Estimated by a model fitted to DFT

ML-estimated hybrid DFT (HSE06) gives a complex of interstitial vanadium and a C-on-O substitution in HfO2 [#29] a pairing energy (> 0 is attractive) for (C_O-vanadium_i)^{3+} from C_O^{+} + vanadium_i^{2+} of 1.24 eV.

ML-estimated hybrid DFT (HSE06) predicts that F on C's site next to Zn on C's site in 4H-SiC [P63mc] has a pairing energy (> 0 is attractive) for (F_C-Zn_C)^{3+} from F_C^{3+} + Zn_C^{0} of 1.31 eV.

ML-hybrid DFT (HSE06) gives the N-Cu pair (N_C–Cu_C) in diamond (C) a pairing energy (> 0 is attractive) for Fermi level at the conduction band minimum of 3.01 eV.

ML-predicted hybrid DFT (HSE06) predicts that the Si-S pair (Si_Al–S_O) in sapphire (Al2O3) has a pairing energy (> 0 is attractive) for Fermi level at the conduction band minimum of 1.15 eV.